Machine-learning estimates, not calculations

- P6/mmm NbB2(0001) on Fddd TiSi2(010): ML-r2SCAN+rVV10 work of separation 4.25 J/m²
- Cd(0001)/Pd-terminated delafossite-type PdCoO₂(0001) interface: ML-r2SCAN+rVV10 (remark: this method has passed no lab check, and failed one on pairs that react) work of separation 3.11 J/m²
- cubic ZrRu(100) covered by orthorhombic ScSi(001): ML-r2SCAN+rVV10 work of separation 3.75 J/m²
- Al₃Sc(111)/N-terminated TaN(112̄1) (ε-TaN type) interface: ML-r2SCAN+rVV10 (remark: this method has passed no lab check, and failed one on pairs that react) work of separation 2.6 J/m²
- F-43m ScPtSb(110) on Pnnm RuSb2(110): ML-r2SCAN+rVV10 work of separation 1.59 J/m²
- hexagonal NdGa₂(0001) covered by orthorhombic Fe₃Al₂Si₄(001): ML-r2SCAN+rVV10 work of separation 3.1 J/m²
- orthorhombic ZrPtGe(001) covered by tetragonal TaO₂(110): ML-r2SCAN+rVV10 work of separation 2.03 J/m²
- Os(0001)/O-terminated delafossite-type PdCoO₂(0001) interface: ML-r2SCAN+rVV10 (remark: this method has passed no lab check, and failed one on pairs that react) work of separation 3.36 J/m²
- CsCl-type YbIn(100) covered by tetragonal Hf₃Ge(110): ML-r2SCAN+rVV10 work of separation 3.23 J/m²
- Fm-3m TaN(100) on P21/m MoTe2(001): ML-r2SCAN+rVV10 work of separation 1.29 J/m²
- hexagonal KSnAs(101̄0) covered by fcc Rh(110): ML-r2SCAN+rVV10 (remark: this method failed a lab check: work of separation) work of separation 2.38 J/m²
- P4/mmm CuAu(110) on P6322 Ni3N(0001): ML-r2SCAN+rVV10 work of separation 3.61 J/m²
- bcc Li(110) covered by cubic Laves phase NdPt₂(110): ML-r2SCAN+rVV10 work of separation 2.37 J/m²
- tetragonal Hf₃Si₂(100) covered by tetragonal Nb₅Se₄(110): ML-r2SCAN+rVV10 work of separation 1.97 J/m²
- tetragonal YB₄(100) covered by orthorhombic NiGe(101): ML-r2SCAN+rVV10 work of separation 2.79 J/m²
- Pm-3m HoHg(110) on Ama2 Sr2SnS4(100): ML-r2SCAN+rVV10 (remark: this method failed a lab check: work of separation) work of separation 1.8 J/m²
- Im-3m Na(111) on I4/m CsAgO(101): ML-r2SCAN+rVV10 (remark: this method failed a lab check: work of separation) work of separation 0.63 J/m²
- hexagonal Mo₂GaC(0001) covered by orthorhombic ZrPtGe(100): ML-r2SCAN+rVV10 work of separation 4.19 J/m²
- P6222 TaGe2(10-11) on I4/mmm In(110): ML-r2SCAN+rVV10 work of separation 1.67 J/m²
- rhombohedral KLuS₂(101̄1) covered by cubic Si(100): ML-r2SCAN+rVV10 work of separation 1.04 J/m²
- cubic Tl₂PtCl₆(111) covered by cubic C(111): ML-r2SCAN+rVV10 work of separation 0.3 J/m²
- cubic Mg₂Ge(110) covered by rhombohedral LaCuO₃(101̄4): ML-r2SCAN+rVV10 (remark: this method failed a lab check: work of separation) work of separation 2.61 J/m²
- cubic MgAu(100) covered by C15 YRh₂(100): ML-r2SCAN+rVV10 work of separation 2.73 J/m²
- vacancy-ordered double perovskite Cs₂ZrCl₆(100) covered by CsCl-type HoHg(100): ML-r2SCAN+rVV10 (remark: this method failed a lab check: work of separation) work of separation 0.42 J/m²